Throughout this document, values are a machine-learned model's estimates of what the named functional would produce, not calculations or measurements. Some random noise has been added.

For the TiN (001)/Al-terminated 211 MAX-type V2AlC (0001) interface after the addition of 10.4 B atoms per square nanometre (remark: this method has passed no lab check, and failed one on pairs that react), the separation energy per unit area (after relaxation, impurity kept on the side that minimizes the energy) at the estimated r2SCAN+rVV10 level of theory is about 2.0 J m⁻².
Estimated HSE06 puts the binding energy (positive if they attract) (between neutral defects) for As on N's site next to P on N's site in BN (F-43m) at about 1.0 eV.
For a substitutional S atom at the interface of YSi (CrB type) on SiGe (001) (remark: an idealized interface), we find the estimated r2SCAN segregation energy per dopant atom to be -4.4 eV.
Estimated HSE06 predicts the pairing energy (neutral pair from neutral constituents, > 0 is attractive) for a pair made of a sulfur-for-arsenic substitution and tantalum in an interstitial position in zinc-blende AlAs to be about 0.7 eV.
What does estimated r2SCAN give for the relaxed adhesion energy (work per area to split the interface, minimized over which surface keeps the impurity) of NiAl (110)/olivine-type BeAl2O4 (100) with a sheet density of 1.0e15 S atoms per cm² between film and substrate (remark: not checked against measurements)? 0.38 J m⁻².
The estimated r2SCAN+rVV10 separation energy per unit area (after relaxation, impurity kept on the side that minimizes the energy) for the Pt (001)/HfO2 (101) (tetragonal zirconia type) interface after the addition of an amount of B equivalent to 1/2 ML (remark: this method failed a lab check: a work of adhesion's change between two substrates) is about 2.0 J m⁻².
At the estimated HSE06 level, the E_b (energy cost of separating the pair) for neutral defects for Mg on Ge's site next to interstitial F in alpha-quartz GeO2 (P3121) is 2.2 eV.
The estimated r2SCAN+rVV10 functional places the relaxed separation energy per unit area for a layer of Ta (110) on a substrate of In2O3 (110) (bixbyite type) with B at a coverage of 1/3 ML sandwiched between them (remark: this method failed a lab check: a work of adhesion's change between two substrates) at 2.9 J m⁻².
If you need the best-site segregation energy for the Cu_i defect where TiAl2 meets Si (111) (remark: an idealized interface), estimated r2SCAN gives -1.5 eV.
Note on a phosphorus–barium defect pair (PSi–BaSi) in diamond cubic silicon (Fd-3m): pair binding energy for neutral defects (positive = bound) with estimated HSE06 is about 2.4 eV.
Density functional theory with estimated HSE06 puts the cumulative binding energy for a cluster of two Zn and one Se substituted next to a vacancy in Si-I (remark: all defects neutral) at 5.99 eV.
Here the interface segregation energy (lowest-energy interface site minus semiconductor bulk site) for substitutional Sb on the Si site at the Si (111) face beneath a layer of TaCr2 (relaxed from COD 1527318) (remark: an idealized interface) is given by estimated r2SCAN as -0.9 eV.
Evaluating the binding energy (positive if they attract) (between neutral defects) for Zr in an interstitial position next to H in an interstitial position in Si-I with estimated HSE06 gives 1.5 eV.
With exchange and correlation described by estimated r2SCAN, the segregation energy (final minus initial energy as the dopant leaves the semiconductor interior for the best interface site) for Cr on Ge (001) with interstitial C at the interface (remark: an idealized interface) is about -3.94 eV.
